Compound  Symmetry  Theory  Remark  Highest phonon wavenumber at q = 0 (without LO–TO splitting) [1/cm]
K₆Te₄S  I-4m2  ML-r2SCAN+rVV10  without LO-TO splitting  232
Sc2CrSe2O4  P21  ML-PBE0  without LO-TO splitting  707
HgCu₂COS₃  Cm  ML-r²SCAN  without LO-TO splitting  1495
La3YMg2Ti3S14  C2/m  ML-r²SCAN  without LO-TO splitting  401
Mg2ZnTeO6  P1  ML-r2SCAN+U  without LO-TO splitting  720
ZnAl₃B₁₀Sb₂O₂₄  R32  ML-r²SCAN  without LO-TO splitting  1469
GaNd₃Si₃  Imm2  ML-r²SCAN  without LO-TO splitting  351
ZnCs₂Ge₂O₆  C222₁  ML-r²SCAN  without LO-TO splitting  841
RbGeF₃  R3m  ML-r²SCAN  without LO-TO splitting  476
V₃CaO₈  C2/m  ML-r2SCAN+U  without LO-TO splitting  993
YbVSbO6  C2/c  ML-r2SCAN+U  without LO-TO splitting  731
NpBi₂Na₃Te₆  C2/m  ML-r2SCAN+rVV10  without LO-TO splitting  159
Ho3AtCl2O3  P-3m1  ML-r2SCAN+rVV10  without LO-TO splitting  565
MgFe₂C₄O₁₂  P-1  ML-r2SCAN+U  without LO-TO splitting  1566
AgTiRuO6  Cmmm  ML-r²SCAN  without LO-TO splitting  729
Ho2O3  Ia-3  ML-r²SCAN  without LO-TO splitting  599
Ca(OH)2·H2O  Pmc21  ML-r2SCAN+rVV10  without LO-TO splitting  3775
V₂Sr₃H₂O₅  Immm  ML-r²SCAN  without LO-TO splitting  1506
Ni₈Fe₁₂Sb₁₀O₄₅  P-1  ML-r²SCAN  without LO-TO splitting  709
Gd₅B₂O₁₂  C2  ML-r2SCAN+U  without LO-TO splitting  1151
RaCa₃O₄  Pm-3m  ML-r²SCAN  without LO-TO splitting  382
Zn₄Pt₄Ba₃  Cmcm  ML-r²SCAN  without LO-TO splitting  206
MgCaHf2O6  Imm2  ML-r²SCAN  without LO-TO splitting  767
MoWV₄Sn₂Sr₂O₂₂  P1  ML-r2SCAN+U  without LO-TO splitting  1012
AgCuTlKF₆  P2₁  ML-r2SCAN+U+rVV10  without LO-TO splitting  476
Ru₃Ta₂Si₂  R3m  ML-r²SCAN  without LO-TO splitting  330
chalcopyrite SnMgSb₂  -  ML-r2SCAN+rVV10  without LO-TO splitting  258
Li₄Cs₄SO₃  P-3  ML-r2SCAN+rVV10  without LO-TO splitting  598
RhTaTi  C2/m  ML-r²SCAN  without LO-TO splitting  277
Bi₃Al₄Hf₂La₃Se₁₉  R3m  ML-r2SCAN+rVV10  without LO-TO splitting  387
GdK₃As₂S₈  C2/c  ML-r2SCAN+rVV10  without LO-TO splitting  458
V4Co2O13  Aea2  ML-r2SCAN+U  without LO-TO splitting  1059